Values estimated by a neural network for real and hypothetical materials (not simulated directly)

ML-r2SCAN with hybrid band edges predicts that the GaN/Hf0.5Ac0.5O1.27N0.32 interface (remark: a learned potential made the glass; this method failed a lab check) has a CBO (Hf0.5Ac0.5O1.27N0.32 − GaN) of 1.35 eV.